Estimates, from a fitted model

For each compound: ML-estimated band gap [eV]; ML-estimated bulk modulus K [GPa]; ML-estimated Young's modulus [GPa]; ML-estimated volume per atom [Å³/atom]
Rb2CeP2S7 is 2.4 20.8 27.5 27.2
Al4S5 is 2.6 67 92 18.43
GaAs0.97N0.03 is 1.2 75 112 22.3
Cs2NaInI6 (space group Fm-3m) is 2.1 13.5 16.4 43.5
Li2Sb2SiSe6 is 1.5 26.8 32.5 24.7
Y0.75Eu0.25ZnAsO is 1.4 81 97 17.52
Br3KPb is 2.9 16.6 19.6 33.8
RbHfCuS3 is 1.6 44.0 65 22.2